Estimates for ideal, clean interfaces

We ran estimated r²SCAN+rVV10 on TmAu(111) (Pm-3m) on top of Au(110) (Fm-3m) and found that its work of separation is 3.4 J/m².
When Pm-3m YbIn(111) on Pm-3m TmTl(110) is calculated with estimated r²SCAN+rVV10, the work of separation is 1.8 J/m².
When P63/mmc La(0001) on Fddd TiSi2(001) is calculated with estimated r²SCAN+rVV10, the work of separation is 2.7 J/m².
We ran estimated r²SCAN+rVV10 on NbFeSb(110) (F-43m) on top of LaLuO$_3$(100) (Pnma) and found that its work of separation is 2.2 J/m².
We ran estimated r²SCAN+rVV10 on ErMg(110) (Pm-3m) on top of RuSi(110) (P2$_1$3) (remark: this method failed a lab check: work of separation) and found that its work of separation is 3.4 J/m².
We ran estimated r²SCAN+rVV10 on IrGe$_4$(10-11) (P3$_1$21) on top of Ho(0001) (P6$_3$/mmc) and found that its work of separation is 3.2 J/m².
When Al(001) on Si3N4(0001) (β-silicon nitride structure) is calculated with estimated r²SCAN+rVV10 (remark: this method failed its lab check), the work of separation is 1.6 J/m².
We ran estimated r²SCAN+rVV10 on V$_2$AlC(0001) (P6$_3$/mmc) on top of NdMg$_2$(111) (Fd-3m) and found that its work of separation is 3 J/m².